Output of a DFT surrogate for real and hypothetical materials (not calculations).

| formula | space group | method | plasma frequency [eV] |
|---|---|---|---|
| Ni$_2$PdPt | P4/mmm | ML-DFT-r2SCAN | 6.64 |
| LaBrSb$_3$ | I4mm | ML-DFT-r2SCAN | 4.69 |